Calculated results with some random noise added

SnO, Au on interstitial sites with charge +1, tetragonal
functional: approximate HSE06
hopping barrier for long-range diffusion (within the (0 0 1) plane): 0.09 eV